Estimated by a model fitted to DFT

Q: What does estimated r2SCAN+rVV10 give for the Fe (110)–Ta-terminated TaN (0001) (ε-TaN structure) interface (remark: this method has passed no lab check, and failed one on pairs that react)?
A: The reversible work per unit area to separate the interface into two free surfaces is 5.6 J/m².